Estimates, from a fitted model

For each compound: ML-estimated photoelectric work function [eV]; ML-estimated enthalpy of formation [eV/atom]; ML-estimated shear modulus μ [gigapascals]
La<sub>0.7</sub>Ca<sub>0.3</sub>B<sub>6</sub> (lanthanum calcium boride), 2.63 -0.48 130
Fe<sub>0.2</sub>Zn<sub>0.8</sub> intermetallic, 4.37 -0.04 47
SiO, 4.76 -2.12 36
TlBi0.63Sb0.37Te2, 4.75 -0.25 20
SrDyGe4Rh6, 4.04 -0.80 77
MnKSe<sub>4</sub> (manganese potassium selenide), 4.41 -0.69 9
TlBi<sub>0.26</sub>Sb<sub>0.74</sub>Te<sub>2</sub>, 4.77 -0.23 20
LaAg<sub>5</sub> intermetallic, 3.93 -0.17 23
C<sub>0.8</sub>Ir<sub>0.2</sub>, 5.11 0.26 140
CoIO<sub>3</sub>, 5.54 -0.87 33
PtPS<sub>3</sub> (C2/m, #12), 5.66 -0.37 14
BaSi<sub>3</sub> (barium silicide), 3.38 -0.35 30
Te<sub>2</sub>SCl<sub>2</sub>, 5.13 -0.33 9
V<sub>0.25</sub>Fe<sub>0.75</sub>Se<sub>0.963</sub> (vanadium iron selenide) (P4/nmm, #129), 4.72 -0.51 21
PbBi<sub>1.69</sub>Sb<sub>0.31</sub>Te<sub>4</sub>, 5.10 -0.22 20
Na2Sr5Ca3ZnSi5, 2.50 -0.45 24
Sr<sub>0.98</sub>Ba<sub>0.02</sub>O (strontium barium oxide), 2.99 -3.06 57
Bi<sub>2</sub>Te<sub>2</sub>Se<sub>0.99</sub>S<sub>0.01</sub> (R-3m, #166), 5.02 -0.21 19
SnHg<sub>2</sub> intermetallic, 4.21 -0.01 9
PbPdSe<sub>8</sub>SnTa<sub>2</sub>, 5.27 -0.65 21
Li6Cu3C3N5, 4.10 -0.34 22
YGeTe (R-3m, #166), 4.67 -1.12 31
KAl<sub>3</sub> intermetallic, 3.04 -0.09 22
CoB<sub>6</sub> (cobalt boride), 5.37 -0.12 150